Estimated by a model fitted to DFT

compound; space group; case; functional; migration barrier [eV]
bcc tantalum metal; -; lutetium–vacancy pair moving on the tantalum sublattice; surrogate r2SCAN meta-GGA; 1.03
θ-aluminium oxide; -; silver–vacancy pair moving on the aluminum sublattice, -5 charge state; surrogate HSE06 hybrid DFT; 2.35
TiO2; I41/amd; Pt migration by the interstitial mechanism, anatase, charge +4; ML-HSE06 hybrid DFT; 2.1
4H-silicon carbide; -; migration of the magnesium interstitial, +2 charge state; ML-predicted HSE06 hybrid DFT; 2.38
YF3; Pnma; Br migration by the interstitial mechanism, orthorhombic, charge -1; ML-predicted HSE06 hybrid DFT; 0.83
monoclinic zirconium oxide; -; migration of the aluminum interstitial, +1 charge state; estimated HSE06 hybrid DFT; 2.4
zircon-type hafnium orthosilicate; -; migration of the argon interstitial, -2 charge state; surrogate r2SCAN meta-GGA; 0.61
α-quartz germanium oxide; -; migration of the gallium interstitial, -1 charge state; ML-predicted r2SCAN meta-GGA; 1.22